Estimated by a model fitted to DFT

When Pnma Ir2Si(010) on Pm-3m Cu3Au(110) is calculated with surrogate r²SCAN+rVV10, the work per unit area to separate the interface into two free surfaces is 3.56 J m-2.

When CuAu(110) grown on Nb21S8(100) is calculated with surrogate r²SCAN+rVV10, the work per unit area to separate the interface into two free surfaces is 2.8 J m-2.